Please note that all values here are machine-learned estimates of the indicated method's results, not actual calculations or measurements. Some random noise has been added.

Based on estimated HSE06, the binding energy (separated minus paired, all defects neutral) for BAs with interstitial Al sitting right next to an interstitial Sc atom is estimated at 0.97 eV.
If estimated HSE06 is used for Ta on the Ge sublattice in the first coordination shell of Ni substituting for Ge in SiGe, ordered as zinc blende (the real alloy is random), the resulting neutral binding energy (referenced to the two isolated neutral defects, positive if pairing is favoured) is 1.3 eV.
Going by estimated r2SCAN, the dopant segregation energy for Sn at a site normally held by Si at the junction of Pt2Ge and Si(001) (remark: an idealized interface) should be -0.4 eV.
We report the estimated r2SCAN segregation energy per atom (most stable interface position minus a position inside the semiconductor) for substitutional In on the Si site located at the Si(001)/VN (rock salt) boundary (remark: an idealized interface) as -1.0 eV.
We consider Sc on the Ga sublattice in the first coordination shell of the O-on-As substitution in zinc-blende GaAs (remark: all defects neutral), for which the estimated HSE06 binding energy is 1.23 eV.
Entry for interstitial Ru at the ScSb/Si(001) interface (remark: an idealized interface): estimated r2SCAN interfacial segregation energy (energy at the preferred interface site, taking the semiconductor interior as zero) = about -1.72 eV.
In the estimated r2SCAN description of interstitial F at the boundary between Si(110) and a film of LaGe (remark: an idealized interface), the segregation energy (negative when the best interface site is more stable than a site inside the semiconductor) is -2.8 eV.
Density functional theory with estimated HSE06 puts the defect-defect binding energy for an interstitial Pt atom and O substituting for P side by side in zinc-blende GaP (remark: all defects neutral) at 0.8 eV.
The entry for silicon with Hf occupying one Si site sitting right next to substitutional Se on the Si site records the estimated HSE06 defect binding energy (pair and separate parts all uncharged, positive means bound) as 0.98 eV.
With exchange and correlation described by estimated HSE06, the binding energy for one Cu atom in place of a host Ge atom in the first coordination shell of Se at a site normally held by Ge in Ge (remark: all defects neutral) is 1.9 eV.
Estimated r2SCAN | ScNi2Ga (relaxed from COD 1523490) on Si(110) with the Ga-on-Si substitution at the interface (remark: an idealized interface) | segregation energy per dopant atom | -0.8 eV
Entry for F on the O sublattice paired with substitutional Ti on the Sc site at nearest-neighbour distance in Sc2O3 (Ia-3) (remark: all defects neutral): estimated HSE06 binding energy = 0.90 eV.
Question: For Y2O3 (Ia-3) containing the Te-on-O substitution and a single Nb interstitial as nearest neighbours, what is the pair binding energy (neutral charge states, negative if unbound) in estimated HSE06? Answer: 0.5 eV.
At the estimated r2SCAN level, the minimum segregation energy (interface minus semiconductor interior, at the most favourable site) for an interstitial Nb atom placed at the NiGe (MnP type)-on-Si(001) interface (remark: an idealized interface) is -1.9 eV.
Based on estimated HSE06, the defect binding energy (pair and separate parts all uncharged, positive means bound) for a complex of one P atom in place of a host Ge atom and a substitutional N atom at nearest-neighbour separation in Ge (Fd-3m) is estimated at 1.56 eV.
The entry for the first-neighbour pair formed by a single Sc interstitial and the F-on-Si substitution in SiGe (F-43m) records the estimated HSE06 neutral complex binding energy as 2.81 eV.
Estimated association energy (energy released on pairing, with all species neutral) for GeO2 (P3121) with one Co atom in place of a host Ge atom sitting right next to one Hf atom in an interstitial position (estimated HSE06): about 5.41 eV.
